Rough figures, taken from calculations and perturbed at random

{"formula": "diamond cubic Si", "sg": "Fd-3m", "case": "interstitial Cl immediately neighbouring the Bi-on-Si substitution", "xc": "approximate HSE06", "remark": "Bi_Si–Cl_i(+2) is lower with its parts further apart", "pair binding energy for a Fermi level at mid-gap [eV]": -0.51}